## Ba<sub>6</sub>Ca<sub>2</sub>Cd<sub>2</sub>Sb<sub>6</sub>Te<sub>19</sub> in P1
ML-DD-RSH-CAM with spin-orbit coupling results
estimated band gap E<sub>g</sub>: 0.96 eV

## AgSn<sub>12</sub>Ge<sub>16</sub>P<sub>3</sub> in P1
ML-hybrid DFT (HSE06) results
estimated band gap E<sub>g</sub>: 0.03 eV